Estimates, from a fitted model

# ML-estimated electronic dielectric constant
LiVSiO5 [Pnma] is 3.70
cesium trifluorozincate is 2.22
FeMnO$_3$ [R-3] is 6.7
Bi6Se2O15 is 4.73
GaYBaS<sub>4</sub> is 5.2
Cr$_2$MnSe$_4$ is 9.4
Y2Sc2Co2Te9 is 13.8
dicobalt trioxide is 8.2
LiNbS3 is 9.9
AlO$_8$Pt$_2$Sb is 5.8
GeRbS$_5$Ta is 6.1
Dy$_2$Ge$_2$Se$_7$ [Fd-3m] is 7.7
BrCl$_5$ is 3.73
AsF$_8$La is 1.96
K2ZnGeS2.47Se1.53 is 4.46
InTbTe$_3$ is 9.0
FeSbSe$_4$ [C2/m] is 14.7
BaGa$_2$O$_4$ is 3.09
BaCdI$_4$ is 4.14
Sm3Zr2Nb3P4O26 is 3.68
germanous chloride is 4.44
Al0.64In0.1235La0.0065Ga0.23N is 4.59
Cl$_4$LiLu is 2.92
CaTl2SnO4 is 5.1